Estimates for ideal, clean interfaces

## VB(010) on Sr2In2O5(100)
estimated r2SCAN+rVV10 results
remark: this method failed a lab check: work of separation
work of interfacial separation: 2.97 J m⁻²

## Fm-3m Li3Sb(110) on F-43m YNiBi(110)
estimated r2SCAN+rVV10 results
work of interfacial separation: 1.76 J m⁻²

## In(101) on Te(10-10)
estimated r2SCAN+rVV10 results
remark: this method failed a lab check: work of separation
work of interfacial separation: 0.56 J m⁻²

## TiSi2(021) [Cmcm] on ZrCoBi(110)
estimated r2SCAN+rVV10 results
remark: this method failed a lab check: work of separation
work of interfacial separation: 2.35 J m⁻²

## Bi2Sn2O7(110) on SrO(100)
estimated r2SCAN+rVV10 results
work of interfacial separation: 1.01 J m⁻²

## Nb5Se4(110) on ZrRu(110)
estimated r2SCAN+rVV10 results
work of interfacial separation: 2.28 J m⁻²

## ScNi2(111) on Zr(0001)
estimated r2SCAN+rVV10 results
work of interfacial separation: 4.38 J m⁻²

## Li(111) on TbAs(100)
estimated r2SCAN+rVV10 results
work of interfacial separation: 1.44 J m⁻²